Neural-network predictions for possibly hypothetical materials:

Crystal, Space group, Theory, Result
LaNi2Te2, "P6_3/mmc, no. 194", ML-r²SCAN+rVV10, interband ε2 at 1 eV 14.6
Cu4Zr3Ge2, "P-62m, no. 189", ML-r2SCAN, θ_Debye 417 K
LiGdSb2, "P4/nmm, no. 129", ML-r2SCAN, slope of ln(magnetic moment) vs. ln(volume) 0.00
Hf4GaZnC2, P-6m2, ML-r2SCAN, interband ε2 at 1.25 eV 23.9